Estimates, from a fitted model

For each compound: ML-estimated hardness [HV]; ML-estimated Debye θ [K]; ML-estimated fusion temperature [K]; ML-estimated thermal expansion coefficient [10⁻⁶/K]
Pd₀.₀₁₆Ni₀.₃₈₄Fe₀.₄Mn₀.₂: 254 388 1500 11.7
CeMn₂Al₂: 519 334 1400 14.0
Sb3N5: 517 318 950 11.9
Mo₂Al₀.₄Sn₀.₆C (P6₃/mmc, No. 194): 417 372 1900 8.5
AlP2I9: 90 105 400 31.3
NiAsAu: 240 206 1000 14.6
Ge₀.₉₄Si₀.₀₆: 700 371 1000 6.5
HfTaMo: 524 265 2500 6.3
In₀.₅₃₉Nb₂.₉₂Tb₀.₀₈Te₄: 332 210 1700 11.4
MnCo: 427 466 1800 10.2
LiSeO₃: 241 349 680 29.6
AsHf₂Te₂ (R3̄m, No. 166): 308 191 1800 12.1
V₁₁Si: 720 454 2000 8.9
Rh7Ge3: 614 327 1600 11.1
Li5Er3H14: 382 524 1100 20.3
Al6Ce: 459 407 1500 13.8
CdFeB (Cmcm, No. 63): 688 385 1300 12.0
YPd₀.₆Ni₂.₄: 613 340 1500 12.5
ZnInGaSO3: 576 389 1700 6.7
Bi2Ag (Pa-3): 151 135 640 18.3
Li₂FeB₆: 1460 838 1800 11.5
Ho3VO7 (Fm-3m): 1019 419 2100 8.8
CdSn₀.₂₅Si₀.₇₅P₂ (I4̄2d, No. 122): 787 337 1200 5.3
Nb₂.₉₃Ge₁.₀₇: 806 309 2200 7.3